Calculated results with some random noise added

Crystal	Symmetry	System	Method	Remark	Result
monoclinic HfO2	P21/c	C on O's site next to Ta on Hf's site	approximate HSE06	-	+3/+2 level, VBM-referenced 2.14 eV
HfZrO4	Pc	gallium in place of one hafnium atom next to an Y_Zr substitution, an ordered alloy	approximate HSE06	the host may rearrange around Ga_Hf–Y_Zr(+1); the host may rearrange around Ga_Hf(+1)	energy released by the reaction Ga_Hf(+1) + Y_Zr(0) → Ga_Hf–Y_Zr(+1) 1.44 eV
3C-SiC	-	interstitially diffusing Br in charge state +1	approximate HSE06	r2SCAN's barrier changed by -0.31 eV from the smaller supercell to the larger, so it may not be converged in the cell's size; In r2SCAN a form with the displaced host atom further from the guest, or the host further rearranged, lies up to 0.4 eV below the lowest compact form	activation energy for migration (in all three dimensions) 1.54 eV
wurtzite GaN	P63mc	nearest-neighbour pair of one Sc atom in place of a host Ga atom and a vacancy on the N sublattice	approximate HSE06	-	defect-pair binding energy for Sc_Ga(0) + v_N(+3) → Sc_Ga–v_N(+3) -0.07 eV